KO12P4Sm (C2/c, #15) by ML-r2SCAN+rVV10 → G 30.8 GPa
AsO4P (110) surface (I4_1md, #109), from the bulk band edges by ML-r2SCAN → ionization potential (IP) 7.56 eV
CuPd6Sn2 (P4_2/mnm, #136) by ML-r2SCAN → plasma energy 5.24 eV
B6Fe12Y (R-3m, #166) by ML-r2SCAN → direction-averaged coefficient of linear thermal expansion (CLTE) at room temperature 8.5 10⁻⁶/K